Machine-learning estimates for known or invented materials:

## Mn3Ni4Al (I4/mmm)
ML-DFT-r2SCAN results
product of bulk resistivity and mean free path (ρ0λ) along the optimal axis: 8.8 ×10⁻¹⁶ Ω m²

## ZrCo6Zn6 (Immm)
ML-DFT-r2SCAN results
product of bulk resistivity and mean free path (ρ0λ) along the optimal axis: 14.8 ×10⁻¹⁶ Ω m²

## Zr2BC (Cmcm)
ML-DFT-r2SCAN results
product of bulk resistivity and mean free path (ρ0λ) along the optimal axis: 11.8 ×10⁻¹⁶ Ω m²

## Ca2TaAg3Ge4 (P-4m2)
ML-DFT-r2SCAN results
product of bulk resistivity and mean free path (ρ0λ) along the optimal axis: 15.7 ×10⁻¹⁶ Ω m²